{"compound": "NbGa3/GaAs(100) contact", "method": "ML-r2SCAN", "interfacial energy [J m-2]": 1.08}
{"compound": "Co/BP(110) contact", "method": "ML-r2SCAN", "interfacial energy [J m-2]": 2.35}